{"formula": "Y6CoSe5", "sg": "C2/m", "xc": "ML-r2SCAN", "Drude plasma frequency [eV]": 1.29}
{"formula": "Mg7Ni2In2", "sg": "Immm", "xc": "ML-r2SCAN", "Drude plasma frequency [eV]": 5.02}
{"formula": "Ba2Zn18InGa3Mo3", "sg": "Pmm2", "xc": "ML-r2SCAN", "Drude plasma frequency [eV]": 2.78}
{"formula": "Zr3Nb4In5Ir", "sg": "Cmcm", "xc": "ML-r2SCAN", "Drude plasma frequency [eV]": 2.49}